# Predictions of a model fitted to DFT (not first-principles results)

When the (001) surface of CaNb2O6 (space group P21/c) (from the bulk band edges) is calculated with ML-DFT-HSE06, the ionization potential is 8.2 eV.
We ran ML-DFT-r2SCAN on the (01-12) surface of Ba3SrNb2O9 (space group P-3m1) (from the bulk band edges) and found that its ionization potential is 5.3 eV.
We ran ML-DFT-HSE06 on the (0001) surface plane of YSiSe3 (space group R-3) (from the bulk band edges) and found that its ionization potential is 6.7 eV.
When the (001) surface plane of W2Cu3O9 (space group Pnma) (from the bulk band edges) is calculated with ML-DFT-r2SCAN, the ionization potential is 7.5 eV.
We ran ML-DFT-HSE06 on the (221) surface plane of NbBi3Te4 (space group P-43m) (from the bulk band edges) and found that its ionization potential is 4.7 eV.
We ran ML-DFT-r2SCAN on the (001) surface of Sr3HfZr2Ti2O13 (space group P-1) (from the bulk band edges) and found that its ionization potential is 5.9 eV.
We ran ML-DFT-HSE06 on the (11-1) surface plane of Sn3Cr6Li6Ba3S19 (space group C2) (from the bulk band edges) and found that its ionization potential is 5.1 eV.
When the (01-1) surface plane of C17H13FO4S (space group P-1) (from the bulk band edges) is calculated with ML-DFT-r2SCAN, the ionization potential is 5.8 eV.